Machine-learning estimates, not calculations

- gallium antimonide in F-43m, diffusion of interstitial vanadium, zinc-blende, charge state +1: ML-predicted HSE06 migration barrier 0.81 eV
- zinc-blende GaAs, O_As with a neighbouring V_As [+2]: ML-r2SCAN rate-limiting migration barrier 2.39 eV
- ZrN in Fm-3m, tin hopping via vacancies, rock-salt, on Zr's site, paired with a vacancy of Zr: estimated r2SCAN migration barrier 3.54 eV
- tetragonal ZrO2, Sn atom at an interstitial site with charge 0: ML-HSE06 energy barrier for diffusion (excluding formation) 1.26 eV
- diamond, mobile interstitial Be with charge 0: ML-estimated HSE06 long-range migration barrier 1.06 eV
- BN in F-43m, Cr in interstitial configuration with charge 0, zinc-blende: estimated r2SCAN kinetic barrier to long-range diffusion 2.07 eV
- monoclinic HfO2, interstitial Fe [0]: estimated HSE06 activation energy for migration 2.35 eV
- ZnS in F-43m, +2 state of diffusing Ge interstitials, zinc-blende: ML-predicted HSE06 hopping barrier for long-range diffusion 0.97 eV
- rhombohedral lithium metatantalate in R3c, interstitial vanadium diffusion, q = +2: surrogate HSE06 hybrid DFT migration barrier 1.92 eV
- InGaAs2 in P-4m2, silicon migration by the interstitial mechanism, ordered zinc-blende, charge +4: ML-estimated r2SCAN migration barrier 1.35 eV
- Cu2O in Pn-3m, migration of interstitial W, cuprite, charge +2: ML-predicted r2SCAN rate-limiting migration barrier 1.25 eV
- silicon, interstitial W atom in the +1 charge state: ML-predicted r2SCAN migration energy 1.74 eV